According to ML-r2SCAN meta-GGA, SmTiO2N (Pmn21) has a lattice contribution to the thermal conductivity at 300 K (directional average, single isotope per element, r2SCAN + BTE) of 4.7 W/m-K. According to ML-r2SCAN meta-GGA, tetragonal Sr24Hf6Ag2MoO39 (I-4m2) has an estimated electronic band gap of 0.88 eV. According to ML-r2SCAN meta-GGA, Be19B2C9 (P63mc) has an estimated electronic band gap of 0.00 eV. According to ML-r²SCAN+rVV10, Rh(001) on Al-ended Nb2AlC(0001) (211 MAX structure) (remark: this method failed a lab check) has a work of separation (WoS) of 5.45 J/m². At the ML-r2SCAN meta-GGA level, tetragonal LaRu2Sn2 (I4/mmm) shows a ρ(300 K) of 27.3 μΩ-cm. According to ML-r²SCAN+rVV10, amorphous lanthanum silicon oxide (La0.54Si0.46O1.73) (remark: a learned potential made the glass) has a Young's modulus E of 77 GPa. At the ML-r²SCAN+U level, hexagonal Ca2Te3O8 (P63mc) shows an average linear thermal expansion coefficient at 300 K of 11.5 10⁻⁶/K. According to ML-r²SCAN+rVV10, monolayer PtTe2 on Os(0001) has a rigid work of separation of 1.83 J/m². According to ML-HSE06 hybrid DFT, amorphous Sm59As27La14 oxynitride with 10% N (remark: a learned potential made the glass) has an estimated band gap (tail states included) of 4.17 eV. At the ML-r2SCAN meta-GGA level, Zr3Si2 on BeTe(001) shows an interfacial energy of 0.60 J/m². At the ML-r2SCAN meta-GGA level, orthorhombic Y2Ga3Fe3O12 (Pbcm) shows a shear modulus of 79 GPa. At the ML-r2SCAN meta-GGA level, the (100) surface of tetragonal MgGa2GeP4 (I-42m) (from the bulk band edges) shows an IP of 5.55 eV.